Learned estimates of DFT results for real and hypothetical materials (not simulated directly).

With ML-DD-r2SCANH with spin-orbit coupling, we obtain for K2HoInO4 (I-4) (remark: 4f levels left out) a difference between the lowest direct and fundamental band gaps (E_dir − E_g) in DD-r2SCANH of 0.022 eV.

Calculations on Sb4S10 (No. 2) with ML-DD-r2SCANH yield a difference between the lowest direct and fundamental band gaps (E_dir − E_g) in DD-r2SCANH of 0.077 eV.